Q: What does ML-r2SCAN+rVV10 give for the (0001) surface of CsLiZrBr6 (P-31c, No. 163)?
A: The surface energy γ is 0.1 J m⁻².

Task: estimate the ML-r2SCAN with HSE06 band edges result for Al on Ge's site in Ge7Si9 (Pm) (in the growth that favours it most) (remark: further charges may be stable).
Answer: defect formation energy at mid-gap 0.3 eV

Task: estimate the ML-r2SCAN+U result for AlNiCo3O8 (R3m, No. 160).
Answer: electron band mass 3 mₑ

Q: What does ML-r2SCAN+rVV10 with HSE06 band edges give for 1L phosphorene contacted by PdBi2 (remark: this method failed a lab check)?
A: The n-SBH is 0.3 eV.

Task: estimate the ML-r²SCAN result for Sr2Ca2Pt3 (R-3m).
Answer: ħω_p (r²SCAN) 2.9 eV

Q: What does ML-r²SCAN give for Lu2ZrTi2H11 (P-3m1, No. 164)?
A: The formation enthalpy is -0.6 eV per atom.

Task: estimate the ML-r²SCAN result for Ca3Au2 (R-3, No. 148).
Answer: ωp 2.8 eV

Task: estimate the ML-HSE06 result for Sc2(HAsO3)3·H2O (C2/c, No. 15).
Answer: predicted bandgap energy 6.2 eV

Q: What does ML-r2SCAN+rVV10 give for the tetragonal Ba2ZnN2(110)/tetragonal Cu2CdGeSe4(001) interface, coincidence cell 2 (remark: this method failed a lab check)?
A: The W_sep is 1.0 J m⁻².

Q: What does ML-r²SCAN give for amorphous Al40Ta30Mg17Si13 oxide (remark: a learned potential made the glass)?
A: The predicted Eg (with band tails) is 3.9 eV.

Task: estimate the ML-r2SCAN+rVV10 with HSE06 band edges result for the tetragonal CaHCl(001)/cubic Rb2S(111) heterojunction.
Answer: ΔEv (CaHCl relative to Rb2S) -3.7 eV

Task: estimate the ML-r2SCAN with HSE06 band edges result for the HfW2/GaN(0001) metal-semiconductor junction (remark: this method failed a lab check).
Answer: n-SBH 0.7 eV

Q: What does ML-r2SCAN+U give for PbCo(SO4)2 (C2/m)?
A: The electron band mass is 25 mₑ.

Task: estimate the ML-r²SCAN result for SrAu2(SO4)4 (Fdd2, No. 43) (remark: without LO-TO splitting).
Answer: highest optical phonon frequency at Γ 1316 cm^-1

Task: estimate the ML-r2SCAN+rVV10 result for Cs2TcBrCl5 (I4mm, No. 107).
Answer: electron band mass 5 mₑ

Q: What does ML-r²SCAN give for MnCo2PtN (P4/mmm)?
A: The compression modulus is 214 GPa.